monoclinic C9H6IN [P21, monoclinic] by ML-DFT (r2SCAN) → total (electronic + ionic) dielectric constant 4.23
orthorhombic CaSiAs3P [Amm2, orthorhombic] by ML-r2SCAN and r2SCAN+rVV10 → total (electronic + ionic) dielectric constant 14.7
tetragonal BiAl2NbMgO8 [P42/mmc, tetragonal] by ML-DFT (r2SCAN) → total (electronic + ionic) dielectric constant 43.7
rhombohedral Au3YF12 [R-3c, rhombohedral] by ML-DFT (r2SCAN) → total (electronic + ionic) dielectric constant 4.88
orthorhombic Ti2HfCaO7 [Pmna, orthorhombic] by ML-DFT (r2SCAN) → total (electronic + ionic) dielectric constant 35.4
cubic cesium zinc trifluoride (CsZnF3) [F-43m, cubic] by ML-r2SCAN+U and HSE06 → total (electronic + ionic) dielectric constant 8.0
orthorhombic TlNaTe [P21212, orthorhombic] by ML-DFT (r2SCAN) → total (electronic + ionic) dielectric constant 25.2
trigonal HfFr2F6 [P-3m1, trigonal] by ML-DFT (r2SCAN) → total (electronic + ionic) dielectric constant 7.6
monoclinic SnMgAc2O6 [P21/c, monoclinic] by ML-r2SCAN+rVV10 → total (electronic + ionic) dielectric constant 20.3
triclinic SnGa4Zn3Ge4As12 [P-1, triclinic] by ML-r2SCANh → total (electronic + ionic) dielectric constant 16.5
orthorhombic aluminum arsenate (AlAsO4) [Cmmm, orthorhombic] by ML-DFT (r2SCAN) → total (electronic + ionic) dielectric constant 11.8
orthorhombic Na6Rb2CsP13 [Cmc21, orthorhombic] by ML-HSEsol → total (electronic + ionic) dielectric constant 9.1